ML-r2SCAN+rVV10 predicts that Al6Sn2GeS12 (No. 166) has a bulk modulus of 47 GPa. ML-HSE06 gives La-site Mg in TlLaTeSe (No. 216) (remark: further charges may be stable) a transition level above valence band (0/-1) of 0.0 eV. ML-r2SCAN+rVV10 with HSE06 band edges gives the Nb(110) [Im-3m]/Bi2Al4O9(100) [Pbam] contact (remark: this method failed a lab check) an electron barrier of 0.7 eV. ML-r²SCAN gives VPd4Zn (No. 123) a plasma frequency of 4.2 eV. ML-r²SCAN predicts that Rb2TlAlF6 (Fm-3m) has a predicted band gap of 5.8 eV. ML-r2SCAN with HSE06 band edges predicts that Li at an interstitial site in Y8Cu8TeSe8S7 (No. 166) (in the growth that favours it most) (remark: further charges may be stable) has a formation energy with Fermi level in mid gap of 0.9 eV. ML-HSE06 gives TmWSi4 (No. 55) (remark: 4f levels left out) a predicted band gap of 0.0 eV. ML-r2SCAN+rVV10 with HSE06 band edges gives the YCuO2(11-22) [P63/mmc]/K3AuO(100) [Pm-3m] interface a valence offset (film less substrate) of -0.8 eV. ML-r²SCAN gives a dilute Sc solute in Nb (Im-3m) a heat of solution from its element of 0.6 eV. ML-r2SCAN+rVV10 gives SnSb2Se5 (No. 12) a formation energy of -0.3 eV/atom. ML-r2SCAN+rVV10 with HSE06 band edges gives the IrO2(101) [P42/mnm]/V2O5(001) [P21/m] contact (remark: this method failed a lab check) an electron barrier of 0.3 eV. ML-r²SCAN gives a neutral Ni vacancy in Ni3Sc2O6 (No. 139) (Ni-rich) a formation energy of 2.4 eV. ML-r²SCAN predicts that K2GaF5 (No. 12) has a hole mass of 17 m_e. ML-r²SCAN predicts that La3Tm5 (No. 65) (remark: 4f levels left out) has a predicted band gap of 0.0 eV. ML-r2SCAN+rVV10 gives the NiPS3 bilayer (remark: this method failed a lab check) a work of separation of 0.28 J/m². ML-r2SCAN+rVV10 on a learned potential's paths gives diffusion of interstitial As in La2SbAs (No. 115) (path: the easiest) a migration barrier of 0.7 eV. ML-r2SCAN with HSE06 band edges predicts that Si-site Cr in SrSiO3 (No. 2) (in the growth that favours it most) (remark: further charges may be stable) has a formation energy with Fermi level in mid gap of 0.9 eV. ML-r2SCAN+rVV10 with HSE06 band edges predicts that P63mc ZnO(10-10) on R-3m B6O(0001) has a valence offset (film less substrate) of -0.5 eV. ML-r²SCAN predicts that SrLaBa2Zn (P4/mmm) has a predicted band gap of 0.0 eV. ML-r2SCAN+rVV10 with HSE06 band edges predicts that the C(110) [Fd-3m]/RbH(100) [Fm-3m] interface has a valence offset (film less substrate) of -1.2 eV. ML-r2SCAN+rVV10 gives a-Ti0.44Hf0.33Ta0.23O2.115 (remark: a learned potential made the glass) a formation energy of -3.4 eV/atom. ML-r²SCAN gives the SrMo2O5 (0001) surface (No. 156) a work function of 2.2 eV. ML-r²SCAN gives CaPd2V3 (No. 63) a formation energy of -0.2 eV/atom. ML-r²SCAN predicts that Mg2SiO4 (Fd-3m) has an electronic permittivity by r2SCAN of 2.9. ML-r²SCAN gives MgNb2Ir3Sb3 (No. 9) a hole mass of 1.2 m_e. ML-HSE06 gives Cs4RbAu5 (No. 87) a predicted band gap of 2.0 eV. ML-r²SCAN predicts that TeP2 (P63/m) (at 300 K) has an isotopically pure lattice thermal conductivity of 5 W/(m K). ML-r2SCAN+rVV10 predicts that the SrO-terminated SrTiO3(001) (cubic perovskite structure)–Sr(001) interface (remark: this method failed a lab check) has a work of separation of 1.1 J/m². ML-r²SCAN predicts that Pd2AsO4 (P-1) has a formation energy of -0.8 eV/atom. ML-r²SCAN gives the CdP7 (100) surface (No. 14) (from the bulk band edges) an ionization potential of 4.8 eV. ML-r²SCAN predicts that TiFeRuGa (No. 119) has a plasma frequency of 1.6 eV. ML-r²SCAN predicts that Ge and Cr on each other's sites in Ta11CrGe24 (C222) (charge: 0) has an energy to exchange two nearby atoms of 2.0 eV.